| Formula | Space group | Method | Bulk elastic modulus [GPa] |
|---|---|---|---|
| MoNb4ZrAs6 | No. 156 | ML-r²SCAN | 163 |